Rough figures, taken from calculations and perturbed at random

Mn on the Ta site paired with a Ta vacancy in WC-type TaN was studied in approximate r2SCAN, where its long-range migration barrier (within the (0 0 1) plane) equals 3.39 eV.

The -1 state of N interstitial in MgO (rock-salt) was studied in approximate HSE06, where its migration barrier (in all three dimensions) equals 1.77 eV.

Within approximate HSE06, the B interstitial carrying total charge +1 in InGaAs2 (ordered zinc-blende) is found to have a migration enthalpy (within the (0 0 1) plane) of 1.4 eV.

Be atom at an interstitial site [+2] in zinc-blende ZnTe was studied in approximate HSE06, where its migration barrier (in all three dimensions) equals 0.85 eV.

The -3 state of vacancy-mediated La_Ga (V_Ga partner) in GaP (zinc-blende) was studied in approximate r2SCAN (remark: The r2SCAN search in 216 sites also met a path whose top is at only about 2.2 eV), where its migration barrier (in all three dimensions) equals 2.67 eV.

Within approximate r2SCAN, P(i)^+5 in BeO [P63mc] (wurtzite) (remark: In r2SCAN another form that isn't compact lies up to 0.1 eV below the one that the barrier counts from) is found to have a migration barrier (within the (0 0 1) plane) of 3.42 eV.

Fe_Al with a neighbouring V_Al in the -3 charge state in Al2O3 (corundum, unpaired electrons: 5) was studied in approximate HSE06 (remark: 1 of the search's elastic bands or relaxations gave no result, which could hide a lower path), where its migration enthalpy (in all three dimensions) equals 2.38 eV.

Within approximate r2SCAN, N(i)^-3 in HfO2 (monoclinic) (remark: The r2SCAN search in 96 sites also met a path whose top is at only about 1.3 eV) is found to have a diffusion barrier (within the (1 0 0) plane) of 2.64 eV.

Ta_Ti bound to a nearest-neighbour Ti vacancy in charge state -3 in TiO2 (rutile) was studied in approximate r2SCAN, where its hopping barrier for long-range diffusion (along [0 0 1]) equals 1.88 eV.

The Zr interstitial in charge state +4 in SiC (4H) was studied in approximate HSE06, where its migration barrier (within the (0 0 1) plane) equals 1.78 eV.

Interstitially diffusing He in Co (hcp) was studied in approximate r2SCAN, where its migration energy (in all three dimensions) equals 0.36 eV.

Within approximate HSE06, interstitially diffusing Br in the -1 charge state in C (diamond-cubic) (remark: r2SCAN's barrier changed by +0.36 eV from the smaller supercell to the larger, so it may not be converged in the cell's size) is found to have a diffusion barrier (in all three dimensions) of 5.4 eV.